compound	space group	functional	interband ε2 (0.5 eV)
Sr$_{2}$PtIr$_{4}$Ga$_{3}$	P$\bar{4}$m2, No. 115	ML-DFT-r2SCAN	56